Machine-learning estimates, not calculations

the NaF(110)–Sr(001) interface was studied in surrogate r2SCAN+rVV10 (remark: this method failed a lab check: a work of adhesion's change between two substrates), where its interfacial work of separation equals 0.81 J/m2.

Sr(111) on NbN(001) (rock salt structure) was studied in surrogate r2SCAN+rVV10 (remark: this method has passed no lab check, and failed one on pairs that react), where its interfacial work of separation equals 1.19 J/m2.

the Ta-terminated tungsten carbide-structured TaN(10−11)–Pd(001) interface was studied in surrogate r2SCAN+rVV10 (remark: this method has passed no lab check, and failed one on pairs that react), where its interfacial work of separation equals 5.15 J/m2.

Within surrogate r2SCAN+rVV10, a kagome CoSn(10-10)/hexagonal La(0001) stack is found to have an interfacial work of separation of 2.93 J/m2.

a tetragonal La<sub>2</sub>Pd<sub>2</sub>O<sub>5</sub>(100)/fluorite CaF<sub>2</sub>(111) stack was studied in surrogate r2SCAN+rVV10, where its interfacial work of separation equals 0.68 J/m2.

Within surrogate r2SCAN+rVV10, a tetragonal MoSi<sub>2</sub>(101)/hexagonal ZrB<sub>2</sub>(10-11) stack is found to have an interfacial work of separation of 3.16 J/m2.

Ga(010) on B2O3(01−11) (trigonal boria structure) was studied in surrogate r2SCAN+rVV10 (remark: this method failed a lab check: a work of adhesion's change between two substrates), where its interfacial work of separation equals 0.19 J/m2.

Pbcn Mo2C(101) on Fm-3m Pb(100) was studied in surrogate r2SCAN+rVV10, where its interfacial work of separation equals 2.28 J/m2.